Machine-learning estimates, not calculations

1. o-HfO$_2$ [Pca2$_1$], lutetium–tungsten complex (Lu$_\text{Hf}$–W$_\text{Hf}$): ML-estimated DFT-HSE06 (remark: shallow levels aren't counted) transition level below conduction band (-4/-5) 0.56 eV